Crystal & Symmetry & Theory & Result \\
\hline
tetragonal BaPtH3 & I4/mmm & ML-r2SCAN+rVV10 & elastic tensor component C$_{66}$ 24.9 GPa \\
rhombohedral La$_{3}$Ni$_{7}$Cu$_{2}$ & R$\bar{3}$m & ML-r²SCAN & smallest principal Drude plasma energy ħω_p 2.27 eV \\
Cd2Zn3O5 & P3m1 & ML-r²SCAN & reflectivity at 650 nm 15.9 % \\
hexagonal La$_{2}$MnAl$_{3}$ & P6$_{3}$/mmc & ML-r²SCAN & reflectivity at 550 nm 60.5 % \\